Machine-learning estimates, not calculations

zircon-type hafnium silicate, Cd–Mg defect pair (Cd_Si–Mg_Si) | ML-DFT-HSE06 (remark: shallow levels aren't counted) | (−3/−4) transition level below the conduction band 4.34 eV
monoclinic hafnium oxide, Br–Li defect pair (Br_O–Li_Hf) | ML-predicted DFT-HSE06 | E_bind for Br_O• + Li_Hf′′′ -> (Br_O-Li_Hf)′′ (positive if bound) 2.27 eV
4H-SiC (P63mc), F on C's site next to Lu on C's site | ML-DFT-HSE06 | E_bind for F_C•• + Lu_C• -> (F_C-Lu_C)••• (positive if bound) 1.51 eV
ZrO2 (P21/c), C migration by the interstitial mechanism, monoclinic, charge 0 | ML-DFT-r2SCAN | migration barrier 2.15 eV
α-alumina (R-3c, rhombohedral), Se–vacancy defect pair (Se_O–Va_Al) | ML-predicted DFT-HSE06 | E_bind for Se_O• + Va_Al× -> (Se_O-Va_Al)• (positive if bound) 5.49 eV
h-boron nitride (P6₃/mmc, hexagonal), In–Lu defect pair (In_B–Lu_B) | estimated DFT-HSE06 | E_bind for In_B× + Lu_B× -> (In_B-Lu_B)× (positive if bound) 0.36 eV
β-Ga2O3 (C2/m), C on O's site next to Sb on Ga's site | estimated DFT-HSE06 | E_bind for neutral defects (positive if bound) 2.03 eV
diamond cubic silicon (Fd-3m, cubic), N interstitial defect adjacent to a vanadium interstitial defect | estimated DFT-HSE06 | E_bind for neutral defects (positive if bound) 2.41 eV